Estimated by a model fitted to DFT

[estimated HSE06] 4H-SiC [P63mc], substitutional S on the Si site with an interstitial N atom as its nearest neighbour: pair binding energy (S_Si(+1) + N_i(-1) → S_Si–N_i(0)) = 1.85 eV
[ML-estimated r2SCAN] HfO2 [Pca21], interstitial Cr carrying total charge +6, polar orthorhombic: energy barrier for diffusion (excluding formation) = 2.32 eV